{"formula": "Ga8Al4CuNa3O24", "sg": "C2", "xc": "ML-r2SCAN", "B0 [GPa]": 103}
{"formula": "SnSr2Ge", "sg": "Amm2", "xc": "ML-r2SCAN", "B0 [GPa]": 38.5}